# Output of a DFT surrogate for materials that may not exist

Crystal; Symmetry; Functional; Room-temperature resistivity [micro-ohm cm]
In3RhAl4; P4/mmm; ML-r2SCAN; 13.8
Er3Al2Co6Ir2; P4/m; ML-r2SCAN; 53
Ca2MgAg3; P-3m1; ML-PBEsol; 13.8
Y5Rh2In3; Cmcm; ML-r2SCAN; 111
La4FeGe; P-1; ML-PBEsol; 270
SnIrZn; Pnma; ML-r2SCAN; 22.2
K3Pd8Hg; Cm; ML-r2SCAN; 37.0
La8In2Bi; C2/m; ML-r2SCAN; 186
Sc2HfC2; R-3m; ML-PBEsol; 20.2
ScMgPdAu; F-43m; ML-r2SCAN; 13.2
Lu3Ag2Ir9; Imm2; ML-r2SCAN; 71
V2CGe; P63/mmc; ML-r2SCAN; 28.2